Surrogate-model predictions

crystal, method, remark, W_sep [J/m2]
hexagonal Ta2GaC(0001)/rhombohedral PtCoO2(01-12) interface, ML-estimated r2SCAN+rVV10, -, 4.32
tetragonal barium ditelluride (112)/hexagonal zinc oxide (10-10) interface, ML-estimated r2SCAN+rVV10, -, 0.99
cubic lead titanate (100)/orthorhombic InGaN2(010) [wurtzite (10-10)] interface, ML-estimated r2SCAN+rVV10, -, 1.49
hexagonal LaZn5(0001)/cubic sodium(110) interface, ML-estimated r2SCAN+rVV10, -, 1.24
cubic calcium oxide (100)/trigonal germanium dioxide (10-11) interface, ML-estimated r2SCAN+rVV10, -, 1.79
cubic tantalum nitride (100)/orthorhombic Ti9Se2(100) interface, ML-estimated r2SCAN+rVV10, -, 3.81
trigonal zirconium ditelluride (0001)/cubic ScRh3(111) interface, ML-estimated r2SCAN+rVV10, -, 1.53
hexagonal zinc(0001)/cubic cesium chloride (110) interface, ML-estimated r2SCAN+rVV10, this method failed a lab check: work of separation, 0.35
hexagonal zinc(0001)/orthorhombic gadolinium aluminate (110) interface, ML-estimated r2SCAN+rVV10, this method failed a lab check: work of separation, 0.76
orthorhombic Pd3Te2(021)/cubic thorium dioxide (111) interface, ML-estimated r2SCAN+rVV10, this method failed a lab check: work of separation, 0.8
cubic aluminum(110)/hexagonal ruthenium(0001) interface, ML-estimated r2SCAN+rVV10, -, 3.76
hexagonal Nb4AlC3(0001)/cubic rubidium selenide (110) interface, ML-estimated r2SCAN+rVV10, this method failed a lab check: work of separation, 1.03
hexagonal holmium(10-10)/orthorhombic Ba2ZnAs2(010) interface, ML-estimated r2SCAN+rVV10, this method failed a lab check: work of separation, 1.14
hexagonal Ti2InN(0001)/cubic cesium chloride (100) interface, ML-estimated r2SCAN+rVV10, this method failed a lab check: work of separation, 0.87
R-3m PtCoO2(0001) on R-3c TeO3(0001), ML-estimated r2SCAN+rVV10, this method failed a lab check: work of separation, 3.83
tetragonal dititanium nitride (111)/trigonal discandium carbide (0001) interface, ML-estimated r2SCAN+rVV10, -, 2.97
orthorhombic platinum silicide (100)/cubic SrHg(110) interface, ML-estimated r2SCAN+rVV10, -, 2.16
hexagonal titanium aluminum carbide 312 (0001)/tetragonal Y2BiO2(001) interface, ML-estimated r2SCAN+rVV10, -, 3.34
Pm-3m YPd3(100) on Fm-3m ScN(100), ML-estimated r2SCAN+rVV10, this method failed a lab check: work of separation, 1.96
cubic VIr3(100)/cubic TiPtGe(100) interface, ML-estimated r2SCAN+rVV10, this method failed a lab check: work of separation, 4.33
Pm-3m AuZn(100) on Fm-3m Ag(110), ML-estimated r2SCAN+rVV10, -, 2.27
cubic copper(110)/orthorhombic SrCaSi(100) interface, ML-estimated r2SCAN+rVV10, this method failed a lab check: work of separation, 1.97
orthorhombic Ti6Ge5(010)/hexagonal ThNi2(10-10) interface, ML-estimated r2SCAN+rVV10, -, 4.1
Pm-3m HfIr3(110) on Pbam Y4C5(100), ML-estimated r2SCAN+rVV10, -, 3.37
orthorhombic Ti2Se(110)/cubic Co2MnSi(110) interface, ML-estimated r2SCAN+rVV10, -, 3.35
tetragonal TiAlN2(001) [rock salt (100)]/monoclinic indium germanate (010) interface, ML-estimated r2SCAN+rVV10, this method failed a lab check: work of separation, 2.43
tetragonal tin(110)/cubic scandium monosulfide (100) interface, ML-estimated r2SCAN+rVV10, -, 0.95
monoclinic molybdenum dioxide (100)/cubic TiRu(111) interface, ML-estimated r2SCAN+rVV10, -, 3.06
hexagonal niobium diboride (0001)/orthorhombic Ti3B4(001) interface, ML-estimated r2SCAN+rVV10, -, 4.26
cubic bismuth iridate (110)/cubic potassium iodide (110) interface, ML-estimated r2SCAN+rVV10, this method failed a lab check: work of separation, 0.7
F-43m BN(100) on Fm-3m CaS(100), ML-estimated r2SCAN+rVV10, -, 0.81
cubic barium oxide (100)/tetragonal barium molybdate (112) interface, ML-estimated r2SCAN+rVV10, -, 0.6